Values estimated by a neural network (not calculations):

At the ML-r2SCAN with HSE06 band edges level, a carbon-for-oxygen substitution (C_O) in triclinic Nb7NiLi24O28 (P1) (at the allowed chemical potentials that minimize its formation energy) (remark: further charges may be stable) shows a defect formation energy E^f for a mid-gap Fermi level of 3.09 eV.

At the ML-r2SCAN with HSE06 band edges level, an oxygen self-interstitial (O_i) in orthorhombic ZnBiLaO4 (P212121) (at the allowed chemical potentials that minimize its formation energy) (remark: further charges may be stable) shows a defect formation energy E^f for a mid-gap Fermi level of 0.79 eV.

At the ML-r2SCAN+rVV10 with HSE06 band edges level, an arsenic-for-sulfur substitution (As_S) in hexagonal Ho3LiGeS7 (P63) (at the allowed chemical potentials that minimize its formation energy) (remark: further charges may be stable) shows a defect formation energy E^f for a mid-gap Fermi level of 1.50 eV.

At the ML-r2SCAN with HSE06 band edges level, a praseodymium-for-yttrium substitution (Pr_Y) in CaFe2O4-type Y2SrO4 (at the allowed chemical potentials that minimize its formation energy) (remark: further charges may be stable) shows a defect formation energy E^f for a mid-gap Fermi level of 0.24 eV.

According to an ML model of the study of a defect (r2SCAN, against HSE06's band edges), an interstitial hydrogen atom (H_i) in monoclinic NiSrO2 (C2/c) (remark: further charges may be stable) has a defect formation energy (DFE) with EF at the center of the band gap, under defect-favoring growth conditions of 1.33 eV.

At the ML-r2SCAN with HSE06 band edges level, a carbon-for-silicon substitution (C_Si) in cubic GeSi (F-43m) (at the allowed chemical potentials that minimize its formation energy) (remark: further charges may be stable) shows a defect formation energy E^f for a mid-gap Fermi level of 2.32 eV.

At the ML model of the study of a defect (r2SCAN, against HSE06's band edges) level, S on P's site in MgP2 (P43212) (remark: further charges may be stable) shows a defect formation energy (DFE) with EF at the center of the band gap, under defect-favoring growth conditions of 2.01 eV.

At the ML-r2SCAN with HSE06 band edges level, Li on Mg's site in SrLaMgTaO6 (Pc) (in the growth that favours it most) (remark: further charges may be stable) shows a defect formation energy E^f for a mid-gap Fermi level of -0.32 eV.

According to ML-r2SCAN with HSE06 band edges, Se on P's site in YP5 (P21/m) (in the growth that favours it most) (remark: further charges may be stable) has a defect formation energy E^f for a mid-gap Fermi level of 1.01 eV.

According to ML-r2SCAN with HSE06 band edges, an antimony-for-oxygen substitution (Sb_O) in trigonal Cd2Na14O9 (P-3) (at the allowed chemical potentials that minimize its formation energy) (remark: further charges may be stable) has a defect formation energy E^f for a mid-gap Fermi level of 3.94 eV.

According to ML-r2SCAN with HSE06 band edges, a vacancy on the antimony sublattice (V_Sb) in monoclinic Y2Ca3Sb4 (P21/c) (at the allowed chemical potentials that minimize its formation energy) (remark: further charges may be stable) has a defect formation energy E^f for a mid-gap Fermi level of 1.03 eV.

According to ML-r2SCAN+rVV10 with HSE06 band edges, a palladium-for-silver substitution (Pd_Ag) in tetragonal Sc3AgP2Te2 (P-4m2) (at the allowed chemical potentials that minimize its formation energy) (remark: further charges may be stable) has a defect formation energy E^f for a mid-gap Fermi level of 0.51 eV.